Machine-learning estimates, not calculations

compound	space group	case	theory	result
zincblende ZnS	F4̄3m	yttrium incorporated on the zinc sublattice neighboring selenium incorporated on the sulfur sublattice (YZn–SeS)	surrogate DFT-HSE06	pair binding energy (positive if bound) for (Se_S–Y_Zn)⁺ from Se_S⁰ + Y_Zn⁺ 0.09 eV
α-Al₂O₃	-	hydrogen interstitial neighboring lithium incorporated on the aluminum sublattice (Hᵢ–Li_Al)	estimated DFT-HSE06	pair binding energy (positive if bound) for (Li_Al–Hᵢ)⁺ from Li_Al⁰ + Hᵢ⁺ 1.12 eV
rutile GeO2	P42/mnm	As on O's site next to W on Ge's site	ML-predicted DFT-HSE06	pair binding energy (positive if bound) for (As_O–W_Ge)²⁺ from As_O⁰ + W_Ge²⁺ 0.51 eV
HfZrO₄	Pc	lithium interstitial neighboring a lithium interstitial (Liᵢ–Liᵢ), compositionally ordered alloy	ML-predicted DFT-HSE06	pair binding energy (positive if bound) for EF at the CBM 0 eV
C	Fd3̄m	nickel interstitial neighboring the carbon self-interstitial (Niᵢ–Cᵢ)	surrogate DFT-HSE06	pair binding energy (positive if bound) for neutral defects 3.05 eV
monoclinic ZrO₂	-	copper interstitial neighboring yttrium incorporated on the zirconium sublattice (Cuᵢ–Y_Zr)	ML-DFT-HSE06	pair binding energy (positive if bound) for (Y_Zr–Cuᵢ)⁺ from Y_Zr⁻ + Cuᵢ²⁺ 0.54 eV
diamond-cubic Ge	Fd-3m	Bi on Ge's site next to interstitial O	ML-predicted DFT-HSE06	pair binding energy (positive if bound) for EF at the VBM 0.01 eV
2H-MoS₂	-	hydrogen interstitial neighboring indium incorporated on the molybdenum sublattice (Hᵢ–In_Mo)	ML-predicted DFT-HSE06	pair binding energy (positive if bound) for EF at midgap 1.16 eV